Estimates, from a fitted model

ML-estimated elastic constant C11 [GPa]:
Ti0.7V0.3, 143
HgIrF₆, 43.7
Yb₀.₀₄Eu₀.₉₆, 19.5
Mo₀.₉₄W₀.₀₆N, 590
CdBrF, 89
MnNiPd, 198
MnGe₂, 170
In2.55Sn0.45Ni2, 163
Ag₃NaTe₂S₈, 42.7
CS, 7.0
VC0.846N0.094, 515
InTaS₄, 78
CuPtNi [Fm-3m, no. 225], 265
Mo₃Sb₅.₁Te₁.₉, 179
K₂Pb₂C₂O₇ [P-3, no. 147], 59
Cd2CS3, 59